ML-DFT (r2SCAN) predicts that the (1 1 2) facet of NiAu3 in I4/mmm has an adsorption energy of Cl by r2SCAN of -0.83 eV.

ML-DFT (r2SCAN) predicts that the (1 0 0) facet of KSbBrF3 in I-42m (from the bulk band edges) has an ionization potential of 6.50 eV.